Estimated by a model fitted to DFT

We ran ML-r2SCAN+rVV10 on the Ir2P(110)/HfB2(0001) interface and found that its work of separation (WoS) is 5.76 J m⁻².
We ran ML-r2SCAN+rVV10 on the RhF3(10-14)/cubic C(110) interface and found that its work of separation (WoS) is 2.81 J m⁻².
We ran ML-r2SCAN+rVV10 on the RuB2(001)/CrN(100) interface (remark: this method failed a lab check: work of separation) and found that its work of separation (WoS) is 3.26 J m⁻².
When the Co2FeAl(100)/V6Si5(010) interface is calculated with ML-r2SCAN+rVV10, the work of separation (WoS) is 4.64 J m⁻².
We ran ML-r2SCAN+rVV10 on the Ti5Al2C3(0001)/Zr5Si3(0001) interface and found that its work of separation (WoS) is 4.01 J m⁻².
When the Cr3C2(001)/LaMg2(111) interface is calculated with ML-r2SCAN+rVV10, the work of separation (WoS) is 2.96 J m⁻².
We ran ML-r2SCAN+rVV10 on the VS4(010)/Ag2SO4(111) interface and found that its work of separation (WoS) is 0.56 J m⁻².
When R-3c LaAlO3(10-14) on P2/c Lu2WO6(001) is calculated with ML-r2SCAN+rVV10, the work of separation (WoS) is 2.5 J m⁻².
When the TiRu(110)/HfSi(110) interface is calculated with ML-r2SCAN+rVV10, the work of separation (WoS) is 3.58 J m⁻².
When I4/mmm In(001) on Cmcm DyCl3(001) is calculated with ML-r2SCAN+rVV10 (remark: this method failed a lab check: work of separation), the work of separation (WoS) is 0.38 J m⁻².
We ran ML-r2SCAN+rVV10 on the CaF2(111)/rhombohedral InSe(0001) interface and found that its work of separation (WoS) is 0.32 J m⁻².
When the ThRh3(111)/LaB6(111) interface is calculated with ML-r2SCAN+rVV10, the work of separation (WoS) is 4.15 J m⁻².
When the fcc Co(100)/PdHg(101) interface is calculated with ML-r2SCAN+rVV10, the work of separation (WoS) is 2.94 J m⁻².
We ran ML-r2SCAN+rVV10 on P63/mmc Be(0001) on I4/m Ti4O5(100) and found that its work of separation (WoS) is 2.56 J m⁻².
When Fm-3m BaS(100) on R-3m BaTiF6(10-10) is calculated with ML-r2SCAN+rVV10, the work of separation (WoS) is 0.3 J m⁻².
We ran ML-r2SCAN+rVV10 on Pm-3m YbHg(110) on Fm-3m CdF2(110) (remark: this method failed a lab check: work of separation) and found that its work of separation (WoS) is 2.23 J m⁻².